# Properties predicted by machine learning for real and hypothetical materials (not simulated directly)

[ML-r2SCAN with hybrid band edges] a-Hf0.9Be0.1O1.9/4H-SiC interface (remark: a learned potential made the glass; this method failed a lab check): electron barrier = 0.94 eV
[ML-DD-RSH-CAM] gallium(III) arsenate [P3_121, #152], tungsten replacing arsenic (remark: further charges may be stable): transition level above valence band (+1/0) = 6.33 eV
[ML-r²SCAN] GdYH2O2 [Pmc2_1, #26], (110) slab: ionization potential = 5.43 eV
[ML-HSE] MgZnTe2 [P-4m2], Li on Zn's site (remark: further charges may be stable): transition level above valence band (0/-1) = 0.18 eV
[ML-r²SCAN] Ni2Ta2O7 [Cmc21]: electronic permittivity by r2SCAN = 5.16
[ML-HSE] Fr2WF7 [C2/c, #15]: predicted band gap = 2.29 eV
[ML-HSE06 + SOC] junction between Al0.125In0.875As0.75P0.25 and gallium phosphide grown on GaAs(110) (remark: this method failed a lab check): hole barrier from the first layer into the second = 0.52 eV
[ML-RPBE] GaFe4SiNiRu3 [Pm, #6], (001) slab: adsorption energy of COOH by RPBE = -0.76 eV
[ML-HSE] Cd2ZnTe2Se [Cmc21], In on Cd's site (remark: further charges may be stable): transition level above valence band (+1/0) = 1.76 eV
[ML-r²SCAN] Rb3AgCr2O8 [P-3m1, #164], (12-31) slab, from the bulk band edges: ionization potential = 5.55 eV
[an ML model of the study of a defect (r2SCAN, against HSE06's band edges)] zinc tin trioxide [R3c, #161], hydrogen interstitial defect (remark: further charges may be stable): defect's formation energy in mid-gap, under the growth that favours it = -0.40 eV
[ML-r2SCAN+U] CuCaMnZrO6 [P4mm, #99]: shear modulus = 85 GPa
[an ML model of a dielectric-dependent hybrid + SOC] junction between bismuth indate and strontium stannate grown on LaLuO3(001) (remark: this method failed a lab check): electron barrier from the first layer into the second = -0.70 eV
[an ML model of the study of adsorption in HSE06+D4 (starting from r2SCAN's structures)] Hf2Ta3Si [P6_3/mmc, #194], (10-12) slab: adsorption energy of H by HSE06+D4 = -1.31 eV
[ML-r²SCAN] vanadium aluminum carbide/beryllium telluride (110) interface: interface energy = 0.95 J/m²
[ML-r2SCAN, without spin-orbit coupling, over all directions] BaSnSN [P2_12_12_1, #19]: electron effective mass = 1.06 m_e